Output of a DFT surrogate for materials that may not exist:

CuPdF4 (copper palladium fluoride) (C2/m) by ML-r²SCAN => shear modulus 19.9 GPa
HfRu2IrRh intermetallic (Imm2) by ML-r²SCAN => shear modulus 136 GPa
LuAsO3 (R3m) by ML-r²SCAN => shear modulus 27.8 GPa
actinium dihydride (Fm-3m) by ML-r²SCAN => shear modulus 32.1 GPa